Values estimated by a neural network for known or invented materials

compound; space group; functional; elastic constant C33 [GPa]
monoclinic La4SeS4; C2/m; ML-r2SCAN; 98
triclinic C19H16Ta2O4; P1; ML-r2SCAN+rVV10; 23